Values estimated by a neural network for possibly hypothetical materials:

When Zr2PdPt [Amm2] is calculated with ML-r2SCAN, the plasma frequency is 3.76 eV.
When Zr4GaTcAs2 [P6/mmm] is calculated with ML-r2SCAN, the plasma frequency is 2.92 eV.
When Ge6CoIr5 [Cmmm] is calculated with ML-r2SCAN, the plasma frequency is 4.56 eV.
We ran ML-r2SCAN on Mn2Co5Ir13 [P3m1] and found that its plasma frequency is 3.77 eV.
We ran ML-r2SCAN on Sr2Au4In3Mg [P-4m2] and found that its plasma frequency is 4.88 eV.
When Li5N [Pmma] is calculated with ML-r2SCAN, the plasma frequency is 3.72 eV.
We ran ML-r2SCAN on Mg2Rh5AuO2 [P4/mbm] and found that its plasma frequency is 3.75 eV.
When Ta4Nb4Rh [I4/mmm] is calculated with ML-r2SCAN, the plasma frequency is 5.20 eV.
We ran ML-r2SCAN on V2Ir3Pt3 [Pm] and found that its plasma frequency is 3.59 eV.
When Cr2Te5Rh2 [C2/m] is calculated with ML-r2SCAN, the plasma frequency is 1.98 eV.
When Hf4ZnC2Bi [P-6m2] is calculated with ML-r2SCAN, the plasma frequency is 4.19 eV.
When CaCu4Ag8 [I4/mmm] is calculated with ML-r2SCAN, the plasma frequency is 6.15 eV.